# A fitted model's guesses (not first-principles results)

[ML-r2SCAN] NaIrCdH6 in F-43m, (331) surface: VBM depth below vacuum = 5.71 eV